Neural-network predictions for materials that may not exist (not calculations).

When P-3m1 PtSe2(0001) on P63mc AlN(11-20) is calculated with ML-r2SCAN+rVV10 (remark: this method failed a lab check), the interface separation energy is 0.49 J/m2. When the trigonal HfS2(0001)/cubic GaAs(111)B interface is calculated with ML-r2SCAN+rVV10 (remark: this method failed a lab check), the interface separation energy is 0.37 J/m2. When R-3m PtCoO2(0001) on P-31m PbSb2O6(11-20) is calculated with ML-r2SCAN+rVV10 (remark: this method failed a lab check), the interface separation energy is 3.07 J/m2. When the B27-TiB(210)/tetragonal Ba3TiS5(001) interface is calculated with ML-r2SCAN+rVV10 (remark: this method failed a lab check), the interface separation energy is 1.23 J/m2. We ran ML-r2SCAN+rVV10 on the cubic TiN(100)/cubic InAs(110) interface (remark: this method failed a lab check) and found that its interface separation energy is 0.76 J/m2. When the monoclinic LaTaO4(001)/cubic MgPd(100) interface is calculated with ML-r2SCAN+rVV10 (remark: this method failed a lab check), the interface separation energy is 1.36 J/m2. We ran ML-r2SCAN+rVV10 on the hexagonal BN(0001)/tetragonal Sr2TiO4(110) interface (remark: this method failed a lab check) and found that its interface separation energy is 0.39 J/m2. We ran ML-r2SCAN+rVV10 on the monoclinic Bi2In4S9(001)/fluorite CaF2(111) interface (remark: this method failed a lab check) and found that its interface separation energy is 0.38 J/m2. We ran ML-r2SCAN+rVV10 on the rhombohedral Sb2Te3(0001)/SiO2(001) [P41212] interface (remark: this method failed a lab check) and found that its interface separation energy is 0.66 J/m2. When the cubic ZnSe(111)A/trigonal GaAsO4(01-12) interface is calculated with ML-r2SCAN+rVV10 (remark: this method failed a lab check), the interface separation energy is 1.01 J/m2. We ran ML-r2SCAN+rVV10 on the cubic InAs(110)/orthorhombic GeSe(100) interface (remark: this method failed a lab check) and found that its interface separation energy is 0.33 J/m2. We ran ML-r2SCAN+rVV10 on the cubic VN(100)/tetragonal BaO2(110) interface (remark: this method failed a lab check) and found that its interface separation energy is 0.92 J/m2.